Estimates from a network trained on simulations for real and hypothetical materials (not simulated directly).

ML-r2SCAN+rVV10 predicts that amorphous H-B-C-N (23 at.% B, 12 at.% C and 10 at.% N, balance H, ρ = 1.856 g/cm³) (remark: a learned potential made the glass) has a formation energy of -0.2 eV/atom. ML-r2SCAN+rVV10 predicts that amorphous Ta$_{0.84}$Zr$_{0.1}$Si$_{0.03}$Ti$_{0.03}$O$_{2.42}$ (remark: a learned potential made the glass) has a formation energy of -3.1 eV/atom. ML-r2SCAN predicts that amorphous Mo$_{0.68}$Nb$_{0.24}$Co$_{0.08}$ (remark: a learned potential made the glass) has a formation energy of 0.3 eV/atom. ML-r2SCAN gives amorphous Co71Si16Zr13 (remark: a learned potential made the glass) a formation energy of -0.2 eV/atom. ML-r2SCAN+rVV10 predicts that amorphous Ge$_{0.13}$As$_{0.06}$Te$_{0.74}$S$_{0.07}$ (remark: a learned potential made the glass) has a formation energy of 0.1 eV/atom. ML-r2SCAN+rVV10 gives amorphous Cu54Ti31Sr15 oxide (remark: a learned potential made the glass) a formation energy of -2.3 eV/atom. ML-r2SCAN+rVV10 predicts that amorphous Si64Sr21W15 oxynitride with 49% N (remark: a learned potential made the glass) has a formation energy of -2.0 eV/atom. ML-r2SCAN+rVV10 gives amorphous Ta$_{0.66}$Sr$_{0.34}$O$_{1.99}$ (remark: a learned potential made the glass) a formation energy of -3.2 eV/atom.